Estimates, from a fitted model

For each compound: ML-estimated band gap energy [eV]; ML-estimated highest phonon frequency [cm⁻¹]; ML-estimated formation enthalpy [eV per atom]; ML-estimated melting point T_m [K]; ML-estimated average volume per atom [Å^3]
RbCrTe₂ (space group R3̄m, no. 166), 0.83, 215, -0.74, 1200, 30.1
La0.8Gd0.2ScO3, 5.87, 677, -3.91, 2500, 13.24
Cs₆SI₄, 3.83, 141, -1.63, 900, 47.9
Te0.2Se0.8 (space group R-3m), 1.32, 230, -0.01, 580, 27.7
C₀.₃Al₀.₇, 1.31, 692, -0.16, 1900, 12.52
cesium hexabromoselenate(IV) (Cs₂SeBr₆), 2.19, 220, -1.08, 900, 34.1
AgSnAs₂Se₆, 1.26, 267, -0.23, 770, 24.9
rubidium hexabromoplatinate(IV) (Rb₂PtBr₆), 1.81, 238, -1.19, 800, 31.6
BaMg2Sb2O8, 3.95, 822, -2.42, 1800, 12.68
Li₆MgO₄, 6.78, 619, -2.25, 1600, 8.74
Mn₅Mo₂Se₂O₁₅, 3.01, 914, -1.78, 1200, 13.65
Mn₄Ru₂I₃, 1.74, 301, -0.32, 1200, 23.1
Ca₃Al₂As₄, 1.59, 371, -1.06, 1700, 24.1
PbAg₂GeSe₄, 1.15, 265, -0.30, 900, 25.3
Bi₁₂Ge₀.₄Ti₀.₆O₂₀, 3.20, 720, -1.40, 1200, 15.90
As0.49Ga0.51In0.5Sb0.5, 0.44, 238, -0.24, 980, 27.9